Estimated by a model fitted to DFT

Q: What does estimated r²SCAN+rVV10 give for tetragonal diiron boride (001)/body-centered cubic vanadium(111)?
A: The interface separation energy is 5.42 J m⁻².